Machine-learning estimates, not calculations

crystal, functional, remark, work of separation W_sep [J/m²]
cubic Al(110)/tetragonal CuInTe2(001) stack, ML-predicted r2SCAN+rVV10, this method failed a lab check: work of separation, 0.96
Im-3m Fe(110) on P21/m ZrS3(001), ML-predicted r2SCAN+rVV10, this method failed a lab check: work of separation, 2.34